Estimates, from a fitted model

For each compound: ML-estimated direct gap [electronvolts]; ML-estimated Debye temperature [K]
Ni2GeSe4 | 0.9 250
Cs2H16Pb3B4I8N4 | 3.2 140
TiHgO2 [R-3m] | 1.9 260
SiAsS [Pnna] | 2.8 230
Zn2AsI | 2.4 220
LiNd2CuS4 | 2.1 300
NaPPdSe4 | 1.8 160
Ba3Ag2Sn2Se8 | 1.8 190
Ge0.7006Si0.2724Te | 0.59 200
Na3B6H12Te4Br [P63mc] | 4.1 210
RbV3Ag10Bi2S16 | 1.4 180
AlIn4H4N2Cl3 | 3.1 190
Zn3B3P5 | 1.8 520
SrTm0.8Nd0.2CuSe3 [Cmcm] | 2.3 230
Ca0.77Sr0.23Ta2Bi2O9 | 3.9 360
CuSbW2O8 | 1.7 330
Si0.0413P0.0177Ge0.926Sn0.015 [Fd-3m] | 0.8 350
Nd2GaN3 | 2.6 410
La1.6Bi0.4S3 | 1.9 270
Ba3Sb2 | 0.78 160
Rb5C4N7 | 5.0 200
(CH3SbH3)3Bi2I9 | 2.0 140
DyRuO3 | 0.76 410
Hf2N2O | 3.1 400
Sr3PBr3 | 2.8 230
LaSn3N5 | 2.3 460
BaNaHoSe3 | 3.0 220
Sc3Cd3P7Mo4O25 | 3.2 400
K3Nb4Sb3O19 | 4.2 400
Al4GeC4 | 2.9 720
Nd2C3N3Cl3 | 5.3 250
Zn2Os2O7 [Fd-3m] | 0.23 480